the SrTiO3/YInO3 interface on a (001) SrTiO3 substrate was studied in an ML model of a dielectric-dependent hybrid+SOC (remark: this method failed a lab check), where its VBM of the first layer relative to the second layer equals 0.1 eV.
the β-Ga1.75Y0.25O3/β-Ga1.5In0.5O3 interface on a (010) β-In0.5Ga1.5O3 substrate was studied in an ML model of a dielectric-dependent hybrid+SOC (remark: this method failed a lab check), where its VBM of the first layer relative to the second layer equals 0.0 eV.
the β-Al1.25In0.5Ga0.25O3/β-Ga1.25Al0.75O3 interface on a (001) β-Ga2O3 substrate was studied in an ML model of a dielectric-dependent hybrid+SOC (remark: this method failed a lab check), where its VBM of the first layer relative to the second layer equals -0.1 eV.
β-Al0.75Ga1.25O3/β-Al0.5In0.25Ga1.25O3 on β-Al0.75In0.5Ga0.75O3(010) was studied in an ML model of a dielectric-dependent hybrid+SOC (remark: this method failed a lab check), where its VBM of the first layer relative to the second layer equals -0.1 eV.
Within an ML model of a dielectric-dependent hybrid+SOC, β-Al1.25In0.5Ga0.25O3/β-Al1.5In0.5O3 on β-AlGaO3(001) (remark: this method failed a lab check) is found to have a VBM of the first layer relative to the second layer of 0.2 eV.
Within an ML model of a dielectric-dependent hybrid+SOC, the β-In0.5Al1.5O3/β-AlGaO3 interface on a (010) β-Al0.5Ga1.5O3 substrate (remark: this method failed a lab check) is found to have a VBM of the first layer relative to the second layer of -0.2 eV.
β-Al0.25Ga1.75O3/β-Al1.25In0.25Ga0.5O3 on β-Al0.75In0.5Ga0.75O3(−201) was studied in an ML model of a dielectric-dependent hybrid+SOC (remark: this method failed a lab check), where its VBM of the first layer relative to the second layer equals 0.2 eV.
Within an ML model of a dielectric-dependent hybrid+SOC, the SrTiO3/BiGaO3 interface on a (001) SrTiO3 substrate (remark: this method failed a lab check) is found to have a VBM of the first layer relative to the second layer of -0.7 eV.
Within an ML model of a dielectric-dependent hybrid+SOC, the β-Ga2O3/β-Al1.25Lu0.25Ga0.5O3 interface on a (001) β-Al2O3 substrate (remark: this method failed a lab check) is found to have a VBM of the first layer relative to the second layer of 0.1 eV.
Within an ML model of a dielectric-dependent hybrid+SOC, PbTiO3/BiAl0.25Sc0.75O3 on BaTiO3(001) (remark: this method failed a lab check) is found to have a VBM of the first layer relative to the second layer of 0.2 eV.
Sr0.5Pb0.5Hf0.25Sn0.75O3/BiScO3 on SrHf0.5Ti0.5O3(001) was studied in an ML model of a dielectric-dependent hybrid+SOC (remark: this method failed a lab check), where its VBM of the first layer relative to the second layer equals -0.3 eV.
Within an ML model of a dielectric-dependent hybrid+SOC, KSbO3/Y0.5Bi0.5GaO3 on NaTaO3(001) (remark: this method failed a lab check) is found to have a VBM of the first layer relative to the second layer of -1.5 eV.
the LaLu0.5Al0.5O3/AgTaO3 interface on a (001) Ba0.5Sr0.5TiO3 substrate was studied in an ML model of a dielectric-dependent hybrid+SOC (remark: this method failed a lab check), where its VBM of the first layer relative to the second layer equals -0.4 eV.
the BiAlO3/NaSb0.5Ta0.5O3 interface on a (001) PbTiO3 substrate was studied in an ML model of a dielectric-dependent hybrid+SOC (remark: this method failed a lab check), where its VBM of the first layer relative to the second layer equals 1.1 eV.
Within an ML model of a dielectric-dependent hybrid+SOC, the β-Ga1.5In0.5O3/β-AlGaO3 interface on a (−201) β-AlIn0.25Ga0.75O3 substrate (remark: this method failed a lab check) is found to have a VBM of the first layer relative to the second layer of 0.5 eV.
Within an ML model of a dielectric-dependent hybrid+SOC, the β-Ga1.75In0.25O3/β-AlGa0.5In0.5O3 interface on a (010) β-Ga2O3 substrate (remark: this method failed a lab check) is found to have a VBM of the first layer relative to the second layer of 0.0 eV.
Within an ML model of a dielectric-dependent hybrid+SOC, the KTaO3/LaIn0.75Sc0.25O3 interface on a (001) LaAl0.25Y0.75O3 substrate (remark: this method failed a lab check) is found to have a VBM of the first layer relative to the second layer of 0.1 eV.
β-Al1.5In0.5O3/β-Al1.25Ga0.75O3 on β-YScO3(−201) was studied in an ML model of a dielectric-dependent hybrid+SOC (remark: this method failed a lab check), where its VBM of the first layer relative to the second layer equals 0.1 eV.
the PbSnO3/Pb0.5Ca0.5SnO3 interface on a (001) BiSc0.75In0.25O3 substrate was studied in an ML model of a dielectric-dependent hybrid+SOC (remark: this method failed a lab check), where its VBM of the first layer relative to the second layer equals -0.1 eV.
the β-Al0.25In0.25Ga1.5O3/β-AlGaO3 interface on a (−201) β-Al0.5Ga1.5O3 substrate was studied in an ML model of a dielectric-dependent hybrid+SOC (remark: this method failed a lab check), where its VBM of the first layer relative to the second layer equals 0.4 eV.
Within an ML model of a dielectric-dependent hybrid+SOC, K0.5Ag0.5Nb0.75Sb0.25O3/CaSnO3 on KTaO3(001) (remark: this method failed a lab check) is found to have a VBM of the first layer relative to the second layer of 0.9 eV.
Within an ML model of a dielectric-dependent hybrid+SOC, the Sr0.5Ba0.5TiO3/LaScO3 interface on a (001) Ba0.5Pb0.5Hf0.75Ge0.25O3 substrate (remark: this method failed a lab check) is found to have a VBM of the first layer relative to the second layer of 0.4 eV.
the CaHfO3/KNb0.75Ta0.25O3 interface on a (001) NdGaO3 substrate was studied in an ML model of a dielectric-dependent hybrid+SOC (remark: this method failed a lab check), where its VBM of the first layer relative to the second layer equals -0.2 eV.
Sr0.5Pb0.5HfO3/Ba0.5Ca0.5HfO3 on SrTiO3(001) was studied in an ML model of a dielectric-dependent hybrid+SOC (remark: this method failed a lab check), where its VBM of the first layer relative to the second layer equals 1.3 eV.